ML estimates for possibly hypothetical materials (not first-principles results).

Formula & Symmetry & Theory & Imaginary part of the interband dielectric function at 5 eV \\
\hline
TiRhAs$_{2}$ & No. 164 & ML-r2SCAN & 9 \\
ZrTi$_{2}$Co$_{3}$ & No. 123 & ML-r2SCAN & 10 \\
BaNi$_{2}$Rh & No. 59 & ML-r2SCAN & 4.6 \\
Ti$_{39}$S$_{40}$ & No. 8 & ML-r²SCAN+rVV10 & 6.9 \\
Hf$_{3}$Co$_{2}$Cu & No. 164 & ML-r2SCAN & 11 \\
In$_{8}$PAs$_{7}$ & No. 216 & ML-r²SCAN+rVV10 & 10 \\
Y3Zr2InFe10 & P3 & ML-r2SCAN & 7.3 \\
Na2CrReBi6 & Fm-3m & ML-r²SCAN+U & 7.0 \\
W$_{4}$Pd$_{5}$Ge$_{4}$ & No. 87 & ML-r2SCAN & 11 \\
Ho$_{6}$ZnAs$_{2}$ & No. 189 & ML-r²SCAN+rVV10 & 7.9 \\
NaPd$_{3}$Ga$_{2}$ & No. 44 & ML-r2SCAN & 4.7 \\
GaWAl$_{6}$ & No. 123 & ML-r2SCAN & 13 \\
Sr$_{4}$AgAl$_{3}$ & No. 25 & ML-r2SCAN & 3.7 \\
BaRhPdSi$_{2}$ & No. 119 & ML-r2SCAN & 5.6 \\
Ca$_{2}$Pd$_{4}$Ga$_{3}$Al & No. 115 & ML-r2SCAN & 5.2 \\
Zr$_{4}$PdSn & No. 124 & ML-r2SCAN & 9 \\
Y2MnPt7P3 & I-4m2 & ML-r2SCAN & 8.0 \\
ScCu$_{2}$Zn$_{2}$ & No. 11 & ML-r2SCAN & 7.8 \\
Ca2Pd4Ga3Mg & P-4m2 & ML-r2SCAN & 4.6 \\
Ca$_{3}$BSb & No. 221 & ML-r2SCAN & 6.0 \\
NbPd$_{2}$Zn & No. 123 & ML-r2SCAN & 9 \\
VNbIr$_{2}$Zn & No. 119 & ML-r2SCAN & 13 \\
Y4Al4GaFe & C2/m & ML-r2SCAN & 8.0 \\
YMgO3 & R-3c & ML-r²SCAN+U & 0.59 \\